At the ML-r2SCAN with HSE06's shift level, non-crystalline As4Ga12Nb56Te28 (remark: a learned potential made the glass; this method failed a lab check) shows an estimated Tauc band gap of 2.20 eV.

According to ML-r2SCAN+rVV10, the 1L-GaTe/IrO2(110) interface has an unrelaxed separation energy per unit area of 0.65 J/m^2.